Crystal  Symmetry  Functional  Remark  Result
GaAs/In0.4375Al0.5625As0.5625Sb0.4375 on In0.3Ga0.7As(001)  -  ML-HSE06 + SOC  this method failed a lab check  CBM of In0.4375Al0.5625As0.5625Sb0.4375 relative to GaAs 0.45 eV
OPt2(01-11) surface  P-3m1, No. 164  ML-r²SCAN+rVV10  -  workfunction 5.79 eV